Machine-learning estimates, not calculations

{"compound": "HfO2", "space_group": "Pca21", "system": "Ta on Hf's site next to Te on O's site", "method": "estimated HSE06 hybrid DFT", "remark": "shallow levels aren't counted", "trap level Et − Ev (3-/4-) [eV]": 5.55}